Machine-learning estimates, not calculations

When P4/mmm PdHg (101) on a R-3m RbTmS₂ (10-11) substrate is calculated with ML-r2SCAN+rVV10 (remark: this method failed a lab check: work of separation), the ideal work of separation is 0.7 J/m^2.
We ran ML-r2SCAN+rVV10 on Pm-3m MgAg(100) on C2/m In2Si2O7(110) (remark: this method failed a lab check: work of separation) and found that its ideal work of separation is 2.2 J/m^2.
When P6/mmm AlB₂ (0001) on a Pm-3m LaZn (100) substrate is calculated with ML-r2SCAN+rVV10, the ideal work of separation is 3.3 J/m^2.
We ran ML-r2SCAN+rVV10 on Fm-3m Cu (110) on a P6₂22 TaGe₂ (10-10) substrate and found that its ideal work of separation is 2.9 J/m^2.
We ran ML-r2SCAN+rVV10 on P6/mmm YCu₅ (0001) on a R-3m Sb₂Te₂Se (0001) substrate (remark: this method failed a lab check: work of separation) and found that its ideal work of separation is 1.2 J/m^2.
When I4/m Ti4O5(101) on Fm-3m NaCl(110) is calculated with ML-r2SCAN+rVV10 (remark: this method failed a lab check: work of separation), the ideal work of separation is 0.9 J/m^2.
We ran ML-r2SCAN+rVV10 on Fm-3m PtSn₂ (110) on a Pnnm CaCl₂ (110) substrate (remark: this method failed a lab check: work of separation) and found that its ideal work of separation is 0.3 J/m^2.
When P-3m1 Ta₂C (0001) on a Pm-3m YMg (111) substrate is calculated with ML-r2SCAN+rVV10, the ideal work of separation is 2.8 J/m^2.
We ran ML-r2SCAN+rVV10 on Pa-3 PdSb₂ (100) on a Pm-3m SrZrO₃ (100) substrate (remark: this method failed a lab check: work of separation) and found that its ideal work of separation is 0.7 J/m^2.
We ran ML-r2SCAN+rVV10 on I4/mmm Sr₃Ti₂O₇ (001) on an I-4 ZnAl₂Se₄ (100) substrate and found that its ideal work of separation is 0.3 J/m^2.
We ran ML-r2SCAN+rVV10 on Pm-3m LaSn₃ (110) on a Pm-3n V₃Sn (110) substrate and found that its ideal work of separation is 3.8 J/m^2.
When P6₃/mmc Er (10-11) on a R-3m RbHoSe₂ (10-11) substrate is calculated with ML-r2SCAN+rVV10 (remark: this method failed a lab check: work of separation), the ideal work of separation is 1.3 J/m^2.
We ran ML-r2SCAN+rVV10 on Fm-3m Pd (110) on an Im-3m Nb (110) substrate and found that its ideal work of separation is 5.1 J/m^2.
We ran ML-r2SCAN+rVV10 on AgMg (110)/Zr-terminated ZrB₂ (0001) (remark: this method has passed no lab check, and failed one on pairs that react) and found that its ideal work of separation is 2.7 J/m^2.
When Pnnm NiSb2(010) on P43212 SiO2(001) is calculated with ML-r2SCAN+rVV10 (remark: this method failed a lab check: work of separation), the ideal work of separation is 1.2 J/m^2.
We ran ML-r2SCAN+rVV10 on P41212 SiO2(001) on P-3m1 CaZn2As2(0001) and found that its ideal work of separation is 1.1 J/m^2.
When P-6m2 MoP (10-10) on an Ia-3 AgSbF₆ (100) substrate is calculated with ML-r2SCAN+rVV10 (remark: this method failed a lab check: work of separation), the ideal work of separation is 0.9 J/m^2.
We ran ML-r2SCAN+rVV10 on P6₃/mmc Ti (10-10) on a Fm-3m NaH (100) substrate (remark: this method failed a lab check: work of separation) and found that its ideal work of separation is 1.2 J/m^2.
We ran ML-r2SCAN+rVV10 on P-3m1 CaZn₂As₂ (0001) on a Fm-3m ZrO₂ (111) substrate and found that its ideal work of separation is 0.6 J/m^2.
We ran ML-r2SCAN+rVV10 on Cmcm ScGe(001) on F-43m AgI(110) (remark: this method failed a lab check: work of separation) and found that its ideal work of separation is 1 J/m^2.
We ran ML-r2SCAN+rVV10 on Pnma SnS (100) on a R-3m SrNiF₆ (11-20) substrate and found that its ideal work of separation is 1 J/m^2.
When Cmcm BaPd (010) on an I-42m V₃S (110) substrate is calculated with ML-r2SCAN+rVV10, the ideal work of separation is 1.1 J/m^2.
We ran ML-r2SCAN+rVV10 on TiAl (101)/ZrSi (210) (remark: this method has passed no lab check, and failed one on pairs that react) and found that its ideal work of separation is 3.1 J/m^2.
When C2221 Y3TaO7(100) on Immm K2PtS2(001) is calculated with ML-r2SCAN+rVV10, the ideal work of separation is 1.3 J/m^2.
When Cmcm NiB(110) on Fm-3m LaN(100) is calculated with ML-r2SCAN+rVV10 (remark: this method failed a lab check: work of separation), the ideal work of separation is 2.7 J/m^2.
We ran ML-r2SCAN+rVV10 on I4/mmm Rb2HgO2(001) on P-3m1 La2O2Se(01-11) and found that its ideal work of separation is 0.3 J/m^2.
When C2/c Cu₆Sn₅ (110) on a F-43m AlAs (100) substrate is calculated with ML-r2SCAN+rVV10 (remark: this method failed a lab check: work of separation), the ideal work of separation is 1.6 J/m^2.
We ran ML-r2SCAN+rVV10 on Fm-3m Pt (100) on an I4₁/amd Zr₉S₂ (001) substrate and found that its ideal work of separation is 6.2 J/m^2.
When Pnma Cr₃C (001) on a P6₂22 NbGe₂ (10-10) substrate is calculated with ML-r2SCAN+rVV10, the ideal work of separation is 5 J/m^2.
When I-42m NiSi₃P₄ (100) on a Pnma YCuS₂ (001) substrate is calculated with ML-r2SCAN+rVV10, the ideal work of separation is 0.5 J/m^2.
We ran ML-r2SCAN+rVV10 on P6/mmm LaGa2(0001) on I4/mcm CuAl2(110) and found that its ideal work of separation is 2.3 J/m^2.
When Sb(0001) on Y2Si2O7(111) (thortveitite structure) is calculated with ML-r2SCAN+rVV10 (remark: this method failed a lab check: a work of adhesion's change between two substrates), the ideal work of separation is 0.3 J/m^2.